Estimates, from a fitted model

# ML-estimated electrical resistivity [μΩ cm]; ML-estimated bulk modulus [GPa]; ML-estimated shear modulus G [GPa]; ML-estimated thermal conductivity [W/(m K)]
Fe7Ge 48.6, 140, 69, 19.5
Au₃Rh₄Al₁₃ 34.6, 140, 61, 24.9
MoTe₀.₉₆Sb₀.₀₄ 325, 45, 20.2, 3.70
Ca3Li4Si4 77, 46, 34.3, 7.3
SmV₆Ge₆ 148, 150, 101, 3.55
Sc₄FeSi₁₃ 58, 110, 81, 17.2
Mn₂In₅ 63, 59, 32.5, 13.4
Be₃Bi₂ (P-3m1) 548, 60, 27.5, 7.1
LaO 20.2, 130, 66, 42.8
NbGeP 144, 170, 102, 11.2
Mo₃Sn₇ (Im-3m) 140, 110, 53, 5.1
Cs24C136 30.5, 90, 67, 40.0